Estimated by a model fitted to DFT

formula; space group; system; functional; migration barrier [eV]
3C-SiC; -; migration of the As_C–Va_C pair, neutral charge state; ML-hybrid DFT (HSE06); 4.46
monoclinic ZrO2; -; vanadium interstitial migration, 5+ charge state; surrogate DFT (r2SCAN); 1.96
rutile SnO2; -; Cr interstitial migration, 6+ charge state; ML-estimated hybrid DFT (HSE06); 1.12
zincblende ZnTe; -; Hf interstitial migration, 3+ charge state; ML-estimated DFT (r2SCAN); 1.57
orthorhombic Si2N2O; -; C interstitial migration, 2- charge state; surrogate DFT (r2SCAN); 2.18
GeO2; P42/mnm; Sb migration by the interstitial mechanism, rutile, charge -1; ML-estimated DFT (r2SCAN); 0.85
bixbyite Y2O3; -; migration of the Se_O–Va_O pair, 2+ charge state; ML-estimated DFT (r2SCAN); 2.07
bulk 2H-WS2; -; Mo interstitial migration, 2+ charge state; ML-estimated DFT (r2SCAN); 1.24
garnet Y3Al5O12; -; N interstitial migration, 1+ charge state; estimated DFT (r2SCAN); 1.22
BN; P63/mmc; Cl migration by the vacancy mechanism, hexagonal, on N's site, paired with a vacancy of N, charge +3; estimated DFT (r2SCAN); 5.52
diamond-cubic C; -; migration of the Te_C–Va_C pair, 1- charge state; ML-predicted hybrid DFT (HSE06); 10.25
bixbyite In2O3; -; Ge interstitial migration, neutral charge state; estimated DFT (r2SCAN); 1.04